Formula  Symmetry  Theory  Formation energy [eV/atom]
triclinic BiMoPt2SeS3  P1, no. 1  ML-r2SCAN+rVV10  -0.51
orthorhombic SrHo2O4  Cmmm, no. 65  ML-DFT-HSE06  -3.40
orthorhombic MnSnSbWS6  Pccm, no. 49  ML-r2SCAN+rVV10  -0.61
trigonal BiTeI  P-3m1, no. 164  ML-DFT-r2SCAN  -0.41
rhombohedral Ta5NbZn6CN7  R3, no. 146  ML-DFT-r2SCAN  -0.72
Ag5Ga2Al2  P-1  ML-DFT-r2SCAN  0.02
monoclinic Ca3MgGa8O16  Pm, no. 6  ML-DFT-r2SCAN  -2.44
orthorhombic YCo2SiN  Cmcm, no. 63  ML-DFT-r2SCAN  -0.87
orthorhombic MgCoNi  Imma, no. 74  ML-DFT-r2SCAN  -0.07
MnV2Hg3Se2F14  P1  ML-r2SCAN+U+rVV10  -2.26
SrCa2O3  R-3  ML-DFT-r2SCAN  -3.10
rhombohedral LaY4Zr4Cu7O24  R3m, no. 160  ML-r2SCAN+U  -2.61
monoclinic Al2Ti2TaNbO12  Cm, no. 8  ML-DFT-r2SCAN  -3.18
Nb3VFe2Pt2  C2/m  ML-DFT-r2SCAN  -0.30
monoclinic PdAg2Sn4  C2/m, no. 12  ML-r2SCAN+rVV10  -0.06
rhombohedral La5Cu4GaAl15  R-3m, no. 166  ML-DFT-r2SCAN  -0.47
monoclinic La3PtAg  C2/m, no. 12  ML-DFT-r2SCAN  -0.59
Li3Ca2USe6  C2/m  ML-DFT-r2SCAN  -1.73
Li16Al4In3Ga9Ge16  I-42m  ML-DFT-r2SCAN  -0.30
monoclinic CdZn2O3  Cc, no. 9  ML-r2SCAN+rVV10  -1.48
monoclinic MnAu6Ga  P2/c, no. 13  ML-DFT-r2SCAN  -0.12
orthorhombic ordered Hf0.5Ti0.5O2  Pmn2_1, no. 31  ML-DFT-r2SCAN  -3.53
monoclinic Sr2As7I  P2_1/m, no. 11  ML-DFT-r2SCAN  -0.73
monoclinic BaScAl4  P2_1/m, no. 11  ML-DFT-r2SCAN  -0.30
monoclinic Ag2CoO6  P2/m, no. 10  ML-DFT-r2SCAN  -0.24
orthorhombic HgZnSbCl  Pmma, no. 51  ML-HSE06+D3  -0.43
monoclinic La8YSnTe3P5  C2/m, no. 12  ML-DFT-r2SCAN  -1.79
trigonal Na4Zr5O12  P-3m1, no. 164  ML-r2SCAN+rVV10  -3.18
monoclinic ZnH2P2O7  C2/c, no. 15  ML-DFT-r2SCAN  -1.96
IrPdSb2  P63/mmc  ML-r2SCAN+rVV10  -0.33
hexagonal BaVN3  P6/mmm, no. 191  ML-DFT-r2SCAN  -0.91
orthorhombic Ru2RhPt  Pmma, no. 51  ML-DFT-r2SCAN  -0.01